Values estimated by a neural network for real and hypothetical materials (not simulated directly):

ML-r2SCAN+rVV10 predicts that PTeSe3 (space group I-4m2) (remark: without LO-TO splitting) has a maximum zone-center phonon frequency (no LO-TO splitting) of 448 cm^-1.
ML-DFT-r2SCAN gives CaAgAlF6 (space group P-31c) an optical permittivity ε_opt of 2.16.
ML-r2SCAN+rVV10 predicts that Ti(0001) on a LaPO4(001) substrate (remark: this method failed a lab check) has an interface separation energy of 1.67 J/m^2.
ML-r2SCAN+rVV10 predicts that K14Ba3Hg7Te2Se8 (space group P-1) has a m_h of 3.9 m0.